compound & symmetry & functional & estimated band gap [eV] \\
\hline
CuGaAl$_{2}$O$_{5}$ & Pnma & ML-DFT-HSE06 & 3.09 \\